# A fitted model's guesses for known or invented materials (not simulated directly)

## Sr₃Yb₂Mg₃Pt₇ [P4/mmm, No. 123]
ML-r²SCAN results
estimated E_gap: 0.00 eV